Properties predicted by machine learning for possibly hypothetical materials (not first-principles results):

ML-DFT-r2SCAN gives an Al8Ge9Ni4U3(116) slab (I4/mmm) an adsorption energy of H by r2SCAN of -0.5 eV.
an ML model of a dielectric-dependent hybrid + SOC gives β-In0.5Ga1.5O3/β-Al0.75In0.25GaO3 on β-Ga2O3(010) (remark: this method failed a lab check) a hole barrier from the first layer into the second of 0.0 eV.
ML-r²SCAN+U predicts that TiCo12Ir3O20 (P3) has a formation energy of -1.3 eV/atom.
ML-DFT-HSE06 gives amorphous Si58Ta28Y14 oxynitride with 28% N (remark: a learned potential made the glass) an estimated gap with tail states of 3.7 eV.
ML-DFT-r2SCAN gives the PtGe/H-terminated diamond(100) contact an interface energy of 1.3 J/m².
ML-DFT-r2SCAN predicts that amorphous SiBYOx (Si:B:Y = 47:29:24) (remark: a learned potential made the glass) has a static dielectric constant of 6.9.
ML-RPBE gives a Ti3ZnZr(010) slab (Pmn2_1) an adsorption energy of H by RPBE of -0.9 eV.
ML-r²SCAN, quasi-harmonic to first order predicts that Sc3AlN (Pm-3m) has a mean linear thermal expansion at 300 K by r2SCAN of 8 10⁻⁶/K.